At the ML-RPBE level, a (210)-oriented surface of Si₂Al (Pnma, orthorhombic) shows a RPBE-calculated carbon adsorption energy ΔE_C* of 2.7 eV.